# ML estimates (not simulated directly)

We ran ML-r2SCANh on Na₃Ta₆V₂AgO₂₂ [R3̄c] and found that its electronic permittivity is 4.81.